Interstitial B in YRhB2O6 (P-1) (in the growth that favours it most) was studied in ML-r2SCAN with HSE06 band edges (remark: further charges may be stable), where its formation energy ΔE$_f$ with the Fermi level at the center of the bandgap equals 5.05 eV.
Within ML-r2SCAN+D3, amorphous Se$_{0.7}$Ge$_{0.25}$Sb$_{0.05}$ (remark: a learned potential made the glass) is found to have an estimated band gap excluding tail states of 1.74 eV.
Within ML-r2SCAN+rVV10, the BaLaSi$_4$Pd$_4$ (105) surface (No. 139) is found to have a specific surface energy of 1.21 J m⁻².
Within ML-DFT-r2SCAN, the MgAg$_2$ (11-20) surface (No. 180) is found to have a specific surface energy of 0.99 J m⁻².
the a-Ge$_{0.8}$Al$_{0.2}$O$_{1.9}$/GaN interface was studied in ML-r2SCAN with hybrid band edges (remark: a learned potential made the glass; this method failed a lab check), where its conduction band offset (CBO, barrier for electrons) equals 1.29 eV.
Within ML-DFT-r2SCAN, H$_{34}$C$_{22}$S$_2$N$_8$O$_9$ (No. 2) (T = 300 K) is found to have a κ$_L$ (isotopically pure) of 1.30 W m⁻¹ K⁻¹.
LaTiSiO$_5$ (No. 15) was studied in ML-DFT-HSE06, where its estimated bandgap equals 2.80 eV.
Within ML-DFT-r2SCAN, HfScVAu (P321) is found to have a ρ(300 K) of 114 μΩ-cm.
an In$_{0.1875}$Al$_{0.8125}$As$_{0.1875}$Sb$_{0.8125}$/InGaSb (In fraction 0.5) heterostructure grown on In$_{0.1875}$Al$_{0.8125}$Sb(001) was studied in ML-HSE06+SOC (remark: this method failed a lab check), where its VBO (first layer relative to the second layer) equals -0.45 eV.
RbBa$_{23}$Sb$_6$Pb$_8$O$_{41}$ (No. 123) was studied in ML-DFT-r2SCAN, where its bulk modulus K equals 74 GPa.
Within ML-r2SCAN with HSE06 band edges, a lithium substitutional on strontium in SrYGa$_3$O$_7$ (No. 35) (remark: further charges may be stable) is found to have an E(−1/0) - E$_{VBM}$ of 1.47 eV.
Within ML-r2SCAN+rVV10, Rh(001) on Mo2N(100) (anti-anatase structure) (remark: this method failed a lab check) is found to have a work of separation of 4.48 J m⁻².
Within ML-r2SCAN+rVV10, KBiS$_2$ (10-14) [R-3m] with a SnF$_3$ (100) [Fm-3m] overlayer (remark: this method failed a lab check) is found to have a work of separation of 0.38 J m⁻².
NaYAs (No. 129) was studied in ML-DFT-r2SCAN, where its estimated bandgap equals 0.00 eV.
Bi$_2$Ge$_2$O$_7$ (No. 12) was studied in ML-DD-r2SCANH with spin-orbit coupling, where its estimated bandgap equals 3.61 eV.
Within ML-DFT-r2SCAN, amorphous Si$_{0.45}$Al$_{0.41}$Mg$_{0.14}$O$_{1.66}$ (remark: a learned potential made the glass) is found to have a formation energy per atom (ΔE$_f$) of -3.00 eV per atom.
KFeF4 (P21/m) was studied in ML-HSE06, on the structure from r2SCAN+U, where its electronic part of the relative permittivity (ε$_{el}$) equals 2.18.
LaAuAl2 (Cmcm) was studied in ML-DFT-r2SCAN, where its plasma energy equals 3.56 eV.
Within ML-r2SCAN+U, LaPu$_2$F$_{11}$ (No. 72) is found to have a hole effective mass of 27.8 m₀.
Within ML-DFT-r2SCAN, a dilute W solute in Zn (Pm-3n) is found to have a solution energy referenced to the solute's elemental chemical potential of 2.10 eV.
Within ML-DFT-r2SCAN, amorphous Zn87Al8Sr5 oxide (remark: a learned potential made the glass) is found to have an ε$_s$ of 11.8.
The (100) surface of Mg3Ge2O7 (Cmc21) was studied in ML-DFT-r2SCAN, where its specific surface energy equals 1.28 J m⁻².
Within ML-DFT-HSE06, SnMoO$_5$ (No. 15) is found to have an estimated bandgap of 3.52 eV.
Within ML-r2SCAN with HSE06 band edges, a cobalt substitutional on gallium in ordered In$_{0.75}$Ga$_{0.25}$P (No. 215) (in the growth regime where the defect forms most readily) (remark: further charges may be stable) is found to have a formation energy ΔE$_f$ with the Fermi level at the center of the bandgap of 1.44 eV.